Estimates for ideal, clean interfaces

cubic Co2MnGa(100) on rhombohedral Bi(0001) by estimated r²SCAN+rVV10 -> work of separation 1.59 J/m2
orthorhombic BaCl2(001) on cubic BaS(100) by estimated r²SCAN+rVV10 -> work of separation 0.46 J/m2
orthorhombic Gd3GaO6(110) on γ-Sr2GeSe4(100) by estimated r²SCAN+rVV10 -> work of separation 0.79 J/m2
rock-salt NaI(100) on rhombohedral BaGeF6(10-10) by estimated r²SCAN+rVV10 -> work of separation 0.2 J/m2
C15 NdPt2(100) on tetragonal Na2HgO2(001) by estimated r²SCAN+rVV10 (remark: this method failed a lab check: work of separation) -> work of separation 1.32 J/m2
fcc Cu(110) on orthorhombic Ir2Si(010) by estimated r²SCAN+rVV10 -> work of separation 3.62 J/m2
Fm-3m Cu(111) on Fm-3m PbS(111) by estimated r²SCAN+rVV10 (remark: this method failed a lab check: work of separation) -> work of separation 0.73 J/m2
tetragonal ZrH2(112) on rhombohedral LiRhO2(0001) by estimated r²SCAN+rVV10 (remark: this method failed a lab check: work of separation) -> work of separation 1.62 J/m2
bcc Cr(111) on cubic AlAs(111)A by estimated r²SCAN+rVV10 (remark: this method failed a lab check: work of separation) -> work of separation 2.96 J/m2
monoclinic Cu2SnS3(010) on monoclinic Cu2GeS3(010) by estimated r²SCAN+rVV10 -> work of separation 1.28 J/m2
Fm-3m YB12(110) on R-3c LaAlO3(10-14) by estimated r²SCAN+rVV10 (remark: this method failed a lab check: work of separation) -> work of separation 2.42 J/m2
tetragonal TiAl3(101) on orthorhombic K2S3(010) by estimated r²SCAN+rVV10 (remark: this method failed a lab check: work of separation) -> work of separation 2.61 J/m2
Fm-3m YH2(110) on R-3c InF3(10-14) by estimated r²SCAN+rVV10 (remark: this method failed a lab check: work of separation) -> work of separation 3.11 J/m2
tetragonal SrGa4(112) on L10 NbIr(110) by estimated r²SCAN+rVV10 -> work of separation 3.1 J/m2
tetragonal Y2BiO2(001) on rhombohedral RbLaO2(10-14) by estimated r²SCAN+rVV10 (remark: this method failed a lab check: work of separation) -> work of separation 0.94 J/m2
cubic Mo3Ga(110) on B2 YAg(110) by estimated r²SCAN+rVV10 -> work of separation 3.25 J/m2
cubic SrTl(100) on γ′-Cu3Al(021) by estimated r²SCAN+rVV10 -> work of separation 2.05 J/m2
rock-salt NdS(100) on tetragonal Sn(101) by estimated r²SCAN+rVV10 -> work of separation 1.08 J/m2
P4/nmm LaCuOS(001) on P-3m1 La2O2S(01-11) by estimated r²SCAN+rVV10 -> work of separation 1.35 J/m2
rhombohedral As(0001) on antifluorite Rh2P(111) by estimated r²SCAN+rVV10 -> work of separation 1.74 J/m2
hexagonal Cr2AlC(0001) on rhombohedral Ba3W2O9(01-12) by estimated r²SCAN+rVV10 (remark: this method failed a lab check: work of separation) -> work of separation 1.17 J/m2
P4/mbm Hf3Ge2(110) on C2/c Cu6Sn5(100) by estimated r²SCAN+rVV10 -> work of separation 2.91 J/m2
tetragonal Ta4N5(001) on tetragonal BaTiO3(110) by estimated r²SCAN+rVV10 (remark: this method failed a lab check: work of separation) -> work of separation 2.14 J/m2
cubic Mo3Si(110) on hexagonal Tc(10-11) by estimated r²SCAN+rVV10 -> work of separation 5.37 J/m2